Predictions of a model fitted to DFT for real and hypothetical materials (not simulated directly):

[ML-r2SCAN] BaRhP3 in I4mm: reflectance (dip in reflectance) = 33.3 %
[ML-r2SCAN] LaTiRu in P-62m: reflectance (dip in reflectance) = 52.9 %
[ML-r2SCAN] ordered Cu3Ga0.5Al0.5 in Pmm2: reflectance (dip in reflectance) = 34.1 %
[ML-r2SCAN] DyScAs2 in R-3m: reflectance (dip in reflectance) = 37.0 %
[ML-r2SCAN] Ta2Ni9Si in P4/mmm: reflectance (dip in reflectance) = 56.4 %
[ML-r2SCAN] BaSc2Sn2 in P-43m: reflectance (dip in reflectance) = 37.4 %
[ML-r2SCAN] NiRhPdSr in F-43m: reflectance (dip in reflectance) = 49.4 %
[ML-r2SCAN] La5CaFe6 in Immm: reflectance (dip in reflectance) = 52.5 %
[ML-r2SCAN] Ta6Hf5Sb in Immm: reflectance (dip in reflectance) = 44.9 %
[ML-r²SCAN+U+rVV10] MnTeF2 in R-3m: reflectance (dip in reflectance) = 27.9 %
[ML-r2SCAN] LaO2Zn in P4/mmm: reflectance (dip in reflectance) = 9.1 %
[ML-r2SCAN] Y2Ir3CuAs4 in P-4m2: reflectance (dip in reflectance) = 35.6 %
[ML-r2SCAN] Ti2MgZnCu2 in P-6m2: reflectance (dip in reflectance) = 46.2 %
[ML-r2SCAN] Sr2Pd4BiSb3 in P-4m2: reflectance (dip in reflectance) = 23.4 %
[ML-r2SCAN] CaYCo2 in Amm2: reflectance (dip in reflectance) = 47.0 %
[ML-r2SCAN] Ti2NiB2 in P4/mbm: reflectance (dip in reflectance) = 46.9 %
[ML-r²SCAN+rVV10] RhGeTe3 in P2_1/m: reflectance (dip in reflectance) = 49.1 %
[ML-r2SCAN] La4IrFe in P21/c: reflectance (dip in reflectance) = 46.6 %
[ML-r2SCAN] WCoCu2 in I-4m2: reflectance (dip in reflectance) = 53.3 %
[ML-r2SCAN] SrMgAuIn in P4mm: reflectance (dip in reflectance) = 53.9 %
[ML-r2SCAN] HfGe in Cmcm: reflectance (dip in reflectance) = 44.0 %
[ML-r2SCAN] Ca8AlZn3Ir8 in P-3m1: reflectance (dip in reflectance) = 47.2 %
[ML-r2SCAN] ZrAgAuAl in P-6m2: reflectance (dip in reflectance) = 45.4 %
[ML-r²SCAN+U] Pd6FeO8 in Fm-3m: reflectance (dip in reflectance) = 29.1 %
[ML-r2SCAN] SnNi2Rh in Pmmn: reflectance (dip in reflectance) = 46.2 %
[ML-r2SCAN] Ta5CrTi2 in I4/mmm: reflectance (dip in reflectance) = 47.7 %
[ML-r2SCAN] Hf2VMn3 in P4/mmm: reflectance (dip in reflectance) = 43.4 %
[ML-r2SCAN] Ni14ZnAlTe16 in Pmmm: reflectance (dip in reflectance) = 34.3 %
[ML-r2SCAN] NiAu2 in I4/mmm: reflectance (dip in reflectance) = 53.9 %
[ML-r2SCAN] Ta2Nb3Al in Cmmm: reflectance (dip in reflectance) = 48.3 %
[ML-r2SCAN] LaTiPdGe2 in Amm2: reflectance (dip in reflectance) = 45.1 %
[ML-r2SCAN] AgFeGe in P4/nmm: reflectance (dip in reflectance) = 48.8 %